ML estimates for possibly hypothetical materials (not simulated directly).

formula, symmetry, case, theory, remark, result
Lu₂Mg₃Pb₃, #193, -, ML-r²SCAN, -, predicted band gap 0.00 eV
iron(II) fluoride (110)/CaCd₂Sb₂(0001) heterojunction, -, -, ML-r²SCAN+rVV10 with HSE06 band edges, -, valence offset (film less substrate) -1.72 eV
SmZr₂H₉Pt₃, #44, (110) slab, ML-r²SCAN, -, work function 4.02 eV
Mg₂Ni₉Sn₂Ge₄, #1, -, ML-r²SCAN, -, predicted band gap 0.00 eV
amorphous Si₀.₆₁Al₀.₂₄Zr₀.₁₅O₀.₇₃₄N₀.₇₆₄, -, -, ML-r²SCAN+rVV10, a learned potential made the glass, Young's modulus 164 GPa
InVSe₂, #187, (0001) slab, ML-r²SCAN, -, work function 3.80 eV
Ac₂PtSe, #166, "Se vacancy (V_Se) diffusion, path: the easiest", ML-r²SCAN+rVV10 on a learned potential's paths, -, migration barrier 2.24 eV
rhodium(001) on lanthanum indate (100) (orthorhombic perovskite type), -, -, ML-r²SCAN+rVV10 with HSE06 band edges, -, electron barrier 1.72 eV
Pd₅B₂(100) contact on silicon carbide (110) [F-43m], -, -, ML-r²SCAN+rVV10 with HSE06 band edges, this method failed a lab check, electron barrier 0.70 eV
PbNdLiSe₃, #63, -, ML-r²SCAN, -, electron effective mass 0.52 m_e
LiSr₂CoO₂, #136, -, ML-r²SCAN, without LO-TO splitting, highest zone-center phonon 594 cm-1
HgAl₂S₄, #112, -, ML-HSE, -, electronic permittivity 5.11
TeS3, Fd-3m, (100) surface, ML-r²SCAN, -, surface energy 0.08 J/m2
Be₂Ge₂AsP₃, #5, (101) slab, ML-r²SCAN, -, surface energy 1.14 J/m2
"hafnium oxide–crystalline palladium interface, with 7 O/nm² at the interface", -, -, ML-r²SCAN, a learned potential made the glass, unrelaxed work of separation 1.80 J/m²
LiZn2GaS4, I-42m, -, ML-HSE, -, predicted band gap 3.73 eV
Mg₁₄Bi₇IrPd₇O₄₄, #14, -, ML-r²SCAN, -, plasma frequency 0.68 eV
NaPrTeO₅, #15, (110) slab, ML-r²SCAN, 4f levels left out, ionization potential 5.65 eV
C₅H₈N₂O₄S, #1, "(1-10) slab, from the bulk band edges", ML-HSE, -, ionization potential 6.85 eV
amorphous 86.4SiO₂·10.2Y₂O₃·3.4Al₂O₃, -, -, ML-HSE, a learned potential made the glass, predicted gap with tail states 5.94 eV
Ac₂Te₂Se, #166, "(0001) slab, from the bulk band edges", ML-r²SCAN+rVV10, -, ionization potential 6.17 eV
SrZrSiO₅, #15, -, "ML-r²SCAN, quasi-harmonic to first order", -, mean linear thermal expansion at 300 K by r2SCAN 6.0 10⁻⁶/K
palladium(111) contact to bismuth oxyiodide monolayer, -, -, ML-r²SCAN+rVV10 with HSE06 band edges, this method failed a lab check, electron barrier -0.24 eV
amorphous Sb₂₄Te₂₂S₅₄, -, -, ML-r²SCAN+D3, a learned potential made the glass, formation energy -0.08 eV/atom